Machine-learning estimates, not calculations

| Crystal | Symmetry | Case | Method | Remark | Result |
|---|---|---|---|---|---|
| monoclinic ZrO2 | P21/c | Al on Zr's site next to Ta on Zr's site | ML-estimated DFT-HSE06 | - | binding energy (positive if they attract) (Al_Zr(-1) + Ta_Zr(+1) → Al_Zr–Ta_Zr(0)) 0.34 eV |
| zinc-blende SiGe | - | pair made of a P-for-Ge substitution and a Ca-for-Ge substitution, an ordered alloy | surrogate DFT-HSE06 | - | binding energy (positive if they attract) (between neutral defects) 1.44 eV |
| alpha-quartz silicon(IV) oxide | - | pair made of a Se-for-O substitution and a F-for-O substitution | ML-predicted DFT-HSE06 | shallow levels aren't counted | transition level above valence band (+2/+1) 0.56 eV |
| alpha-aluminum(III) oxide | R$\bar{3}$c | pair made of a Se-for-O substitution and a S-for-O substitution | estimated DFT-HSE06 | - | binding energy (positive if they attract) (between neutral defects) 0.3 eV |